Q: What does ML-r²SCAN+rVV10 with HSE06 band edges give for the P4$_2$/mnm TaO$_2$ (100)/P4/nmm BaZrN$_2$ (001) contact (remark: this method failed a lab check)?
A: The electron barrier is 1.65 eV.

Task: estimate the ML-r2SCAN result for RhRe$_2$Ga$_3$ in #63.
Answer: plasma frequency 3.93 eV

Task: estimate the ML-r²SCAN+rVV10 result for Zr$_{0.84}$Hf$_{0.11}$Al$_{0.05}$O$_{1.388}$N$_{0.391}$ glass (remark: a learned potential made the glass).
Answer: Young's modulus 149 GPa

Q: What does ML-r²SCAN+rVV10 give for Sb$_{10}$Se$_{47}$S$_{43}$ glass (remark: a learned potential made the glass)?
A: The formation energy is 0.07 eV/atom.

Q: What does ML-r²SCAN with hybrid band edges give for Ge covered by Ga$_2$O$_3$ (remark: a learned potential made the glass; this method failed a lab check)?
A: The electron barrier is 0.29 eV.

Task: estimate the ML-r2SCAN result for (HfO$_2$)$_{0.864}$(B$_2$O$_3$)$_{0.136}$ glass (remark: a learned potential made the glass).
Answer: static dielectric constant 15.5

Task: estimate the ML-r²SCAN with HSE06 band edges result for the Hf$_2$Ni/InGaP$_2$ (001) interface (remark: this method failed a lab check).
Answer: electron barrier 0.73 eV

Task: estimate the ML-r²SCAN+rVV10 with HSE06 band edges result for S on P's site in CuP10 in P-1 (remark: further charges may be stable).
Answer: transition level above valence band (0/-1) 1.44 eV

Task: estimate the ML-r²SCAN+rVV10 with HSE06 band edges result for monolayer WSi$_2$N$_4$/Au (100) (remark: this method failed a lab check).
Answer: electron barrier 1.48 eV

Q: What does ML-r²SCAN+rVV10 give for 77.3HfO$_2$·9.8Al$_2$O$_3$·8.6Lu$_2$O$_3$·4.3Ta$_2$O$_5$ glass (remark: a learned potential made the glass)?
A: The density is 8.62 g/cm³.

Q: What does ML-r²SCAN and r²SCAN+rVV10 give for SmAu2F6 in P-1?
A: The static dielectric constant is 9.6.

Task: estimate the ML-r²SCAN+rVV10 result for the Os (0001)–MoSi$_2$ (101) interface (remark: this method failed a lab check).
Answer: work of separation 4.65 J/m²

Task: estimate the ML-r²SCAN+rVV10 with HSE06 band edges result for the P4/mmm TiAl (110)/F$\bar{4}$3m BAs (110) contact (remark: this method failed a lab check).
Answer: electron barrier 1.22 eV

Task: estimate the ML-r²SCAN+rVV10 with HSE06 band edges result for Pm-3m BaSnO3(100) on Pbam Bi2Al4O9(100).
Answer: valence offset (film less substrate) -0.15 eV

Q: What does ML-r2SCAN give for V$_\text{Ni}$ (q = 0) in BaNiAl$_6$ in #123 (Ni-rich)?
A: The formation energy is 2.24 eV.

Task: estimate the ML-r²SCAN+rVV10 result for Be$_4$Te$_3$O in #1.
Answer: mean lattice thermal conductivity with one isotope of each element at 300 K by the Boltzmann equation in r2SCAN 21.9 W/(m K)

Q: What does ML-LDA give for Sc$_3$HfC$_2$ in #164?
A: The shear modulus is 53 GPa.

Q: What does ML-r2SCAN give for magnesium pyrophosphate in #14 (remark: without LO-TO splitting)?
A: The highest zone-center phonon is 1249 cm-1.

Q: What does ML-r2SCAN give for Ir$_2$Re$_2$MgIn in #164?
A: The shear modulus is 100 GPa.

Q: What does ML-r2SCAN give for HfMg$_2$Zn$_2$N$_4$ in #12?
A: The formation energy is -0.86 eV/atom.

Task: estimate the ML-HSE06 result for Li$_\text{P}$ in Li$_4$BaP$_2$ in #166 (remark: further charges may be stable).
Answer: transition level above valence band (+1/0) 1.08 eV

Q: What does ML-r2SCAN give for ScTe2Se2Br3 in P21/m?
A: The shear modulus is 6.5 GPa.

Task: estimate the ML-r2SCAN result for the (41$\bar{5}$0) face of Cd$_{12}$Zn$_3$YNTe$_{15}$ in #160.
Answer: surface energy 0.33 J/m2

Q: What does ML-r2SCAN give for amorphous Sb50As8Se31S11 (remark: a learned potential made the glass)?
A: The static dielectric constant is 31.4.

Q: What does ML-HSE06 give for the (001) face of AgK$_2$PS$_4$ in #121 (from the bulk band edges)?
A: The ionization potential is 5.47 eV.

Task: estimate the ML-r²SCAN+rVV10 with HSE06 band edges result for the I$\bar{4}$2d AgInS$_2$ (101)/P$\bar{3}$m1 SrMg$_2$Bi$_2$ (0001) heterojunction.
Answer: valence offset (film less substrate) -1.49 eV

Q: What does ML-r2SCAN give for TaNb$_2$Ir$_3$ in #10?
A: The formation energy is -0.60 eV/atom.

Task: estimate the ML-r²SCAN+rVV10 result for the CuZn (110)–LiGaO$_2$ (100) interface (remark: this method failed a lab check).
Answer: work of separation 1.58 J/m²

Task: estimate the ML-r2SCAN result for ScCo on Ga2AsP(001).
Answer: interface energy -0.19 J/m²

Q: What does ML-r²SCAN with HSE06 band edges give for N$_\text{Se}$ in HgGa$_4$P$_4$Se in #160 (in the growth that favours it most) (remark: further charges may be stable)?
A: The formation energy with Fermi level in mid gap is 2.50 eV.

Q: What does ML-r²SCAN+rVV10 give for amorphous Bi53Ta32Ba15 oxide (remark: a learned potential made the glass)?
A: The density is 7.87 g/cm³.

Task: estimate the ML-HSE06 result for CrPO$_2$ in #13.
Answer: estimated band gap 0.00 eV